Surrogate-model predictions

TlInS2(10-10) covered by LaRh2(100) by ML-r2SCAN+rVV10 (remark: this method failed a lab check: work of separation) -> work of separation W_sep 1.57 J/m²
Pm-3m CoAl(110) on F-43m ErAuSn(110) by ML-r2SCAN+rVV10 (remark: this method failed a lab check: work of separation) -> work of separation W_sep 2.87 J/m²
La2BiO2(101) covered by Sr3SnO(110) by ML-r2SCAN+rVV10 -> work of separation W_sep 1.27 J/m²
HfIr3(100) covered by LiGa(100) by ML-r2SCAN+rVV10 -> work of separation W_sep 4.08 J/m²
cubic C(111) covered by NaNO3(0001) by ML-r2SCAN+rVV10 -> work of separation W_sep 1.98 J/m²
As2O5(110) covered by fcc Co(111) by ML-r2SCAN+rVV10 (remark: this method failed a lab check: work of separation) -> work of separation W_sep 1.76 J/m²
K3OI(100) covered by Sb2S3(100) by ML-r2SCAN+rVV10 -> work of separation W_sep 0.79 J/m²
Ni3Ge(100) covered by Cr2AlC(0001) by ML-r2SCAN+rVV10 -> work of separation W_sep 5.85 J/m²
AuSn(0001) covered by Ti2AlN(0001) by ML-r2SCAN+rVV10 -> work of separation W_sep 3.66 J/m²
IrSi(101) covered by HoRh(111) by ML-r2SCAN+rVV10 -> work of separation W_sep 3.6 J/m²
R-3m RbHoO2(0001) on Cccm SrGa2Te4(110) by ML-r2SCAN+rVV10 -> work of separation W_sep 0.58 J/m²
W2B(001) covered by FePt(001) by ML-r2SCAN+rVV10 -> work of separation W_sep 6.59 J/m²
Ag2F(01-11) covered by Sc2C(0001) by ML-r2SCAN+rVV10 -> work of separation W_sep 3.99 J/m²
KLaTe2(0001) covered by MnIr(101) by ML-r2SCAN+rVV10 (remark: this method failed a lab check: work of separation) -> work of separation W_sep 0.44 J/m²
F-43m ScPtSb(110) on R-3m B6As(10-11) by ML-r2SCAN+rVV10 -> work of separation W_sep 2.21 J/m²
Fm-3m Pt(110) on Fd-3m HfW2(110) by ML-r2SCAN+rVV10 -> work of separation W_sep 7.21 J/m²